These calculated values have been blurred a little, so none is exact

A-type lanthanum oxide, substitutional Zr on the La site neighboring substitutional F on the O site / approximate HSE06 (remark: a level of F_O–Zr_La(-2) may be missing) / transition level above valence band (-1/-2): 5.16 eV
ordered Hf0.5Zr0.5O2 (No. 7), substitutional W on the Hf site, atomically ordered alloy / approximate HSE06 (remark: some electrons of W_Hf(-3) may be the host's own; some electrons of W_Hf(-4) may be the host's own) / transition level above valence band (-3/-4): 5.78 eV